glassy Hf-Si-Y-O-N (cation ratio Hf:Si:Y = 62:23:15, N/(N+O) = 0.2) by ML-DFT-r2SCAN (remark: a learned potential made the glass) -> static dielectric constant 16.9
glassy silicon hafnium zirconium oxide (Hf/(Si+Hf+Zr) = 0.36, Zr/(Si+Hf+Zr) = 0.26) by ML-DFT-r2SCAN (remark: a learned potential made the glass) -> static dielectric constant 12.1
glassy La0.68W0.32Ox by ML-DFT-r2SCAN (remark: a learned potential made the glass) -> static dielectric constant 19.7
amorphous Al51Hf27Si22 oxide by ML-DFT-r2SCAN (remark: a learned potential made the glass) -> static dielectric constant 9.7
glassy Mg–Co–N (38 at.% Mg, 34 at.% Co and 28 at.% N, ρ = 2.262 g/cm³) by ML-DFT-r2SCAN (remark: a learned potential made the glass) -> static dielectric constant 14.1
glassy Mg0.55Ta0.45Ox by ML-DFT-r2SCAN (remark: a learned potential made the glass) -> static dielectric constant 15.0
glassy Ba–As–Se (48 at.% Ba, 19 at.% As and 33 at.% Se) by ML-DFT-r2SCAN (remark: a learned potential made the glass) -> static dielectric constant 17.3
amorphous Sn34Y29In28Hf9 oxide by ML-DFT-r2SCAN (remark: a learned potential made the glass) -> static dielectric constant 16.8
amorphous La87Ni13 oxide by ML-DFT-r2SCAN (remark: a learned potential made the glass) -> static dielectric constant 25.7
glassy Ta0.6Si0.3Ti0.1Ox by ML-DFT-r2SCAN (remark: a learned potential made the glass) -> static dielectric constant 12.6
glassy Hf0.54La0.24Si0.22Ox by ML-DFT-r2SCAN (remark: a learned potential made the glass) -> static dielectric constant 16.5
glassy Si-Sr-B-O-N (cation ratio Si:Sr:B = 70:16:14, N/(N+O) = 0.59) by ML-DFT-r2SCAN (remark: a learned potential made the glass) -> static dielectric constant 8.1
glassy Al0.64W0.36Ox by ML-DFT-r2SCAN (remark: a learned potential made the glass) -> static dielectric constant 8.5
amorphous As41Se55S4 by ML-DFT-r2SCAN (remark: a learned potential made the glass) -> static dielectric constant 11.2
amorphous Si59B33Zr8 oxide by ML-DFT-r2SCAN (remark: a learned potential made the glass) -> static dielectric constant 4.30
glassy CaGeOx (Ca:Ge = 92:8) by ML-DFT-r2SCAN (remark: a learned potential made the glass) -> static dielectric constant 13.4
glassy Sn0.39Hf0.37In0.24Ox by ML-DFT-r2SCAN (remark: a learned potential made the glass) -> static dielectric constant 16.4
amorphous In53Si25Cr16Ge6 oxide by ML-DFT-r2SCAN (remark: a learned potential made the glass) -> static dielectric constant 11.7
amorphous Ge48Si26Ga15Al11 oxide by ML-DFT-r2SCAN (remark: a learned potential made the glass) -> static dielectric constant 5.92
glassy Si0.44Te0.37La0.19Ox by ML-DFT-r2SCAN (remark: a learned potential made the glass) -> static dielectric constant 11.9
glassy Ta0.54Ba0.23Hf0.23Ox by ML-DFT-r2SCAN (remark: a learned potential made the glass) -> static dielectric constant 16.5
amorphous Ge60Lu31Ta9 oxide by ML-DFT-r2SCAN (remark: a learned potential made the glass) -> static dielectric constant 10.5
amorphous B54Fe34H12 at 2.405 g/cm³ by ML-DFT-r2SCAN (remark: a learned potential made the glass) -> static dielectric constant 15.4
glassy Ga0.64Ti0.36Ox by ML-DFT-r2SCAN (remark: a learned potential made the glass) -> static dielectric constant 16.0
amorphous Si65Al35 oxynitride with 28% N by ML-DFT-r2SCAN (remark: a learned potential made the glass) -> static dielectric constant 6.58
glassy Si0.58La0.38Al0.04Ox by ML-DFT-r2SCAN (remark: a learned potential made the glass) -> static dielectric constant 11.4
glassy In0.63Ta0.37Ox by ML-DFT-r2SCAN (remark: a learned potential made the glass) -> static dielectric constant 17.9
glassy Hf-Si-La-O-N (cation ratio Hf:Si:La = 45:42:13, N/(N+O) = 0.12) by ML-DFT-r2SCAN (remark: a learned potential made the glass) -> static dielectric constant 13.2
amorphous Zn55Ge29N16 oxide by ML-DFT-r2SCAN (remark: a learned potential made the glass) -> static dielectric constant 10.9
amorphous B55Al30Zr15 oxide by ML-DFT-r2SCAN (remark: a learned potential made the glass) -> static dielectric constant 7.18
amorphous Zr66Al31Ta3 oxide by ML-DFT-r2SCAN (remark: a learned potential made the glass) -> static dielectric constant 19.2
glassy Mg0.57Ge0.43Ox by ML-DFT-r2SCAN (remark: a learned potential made the glass) -> static dielectric constant 9.7